Surrogate-model predictions

{"compound": "P-3m1 MgI2(0001) on Ibam Ba2ZnSb2(010)", "method": "ML-estimated r²SCAN+rVV10", "W_sep [J/m²]": 0.27}
{"compound": "cubic NbIr3(110) on top of monoclinic Hf2Te(001)", "method": "ML-estimated r²SCAN+rVV10", "W_sep [J/m²]": 3.3}
{"compound": "orthorhombic Bi2SiO5(110) on top of rhombohedral NaScO2(0001)", "method": "ML-estimated r²SCAN+rVV10", "W_sep [J/m²]": 1.41}
{"compound": "Sb(0001) deposited on HfGeO4(001)", "method": "ML-estimated r²SCAN+rVV10", "remark": "this method failed a lab check: a work of adhesion's change between two substrates", "W_sep [J/m²]": 0.29}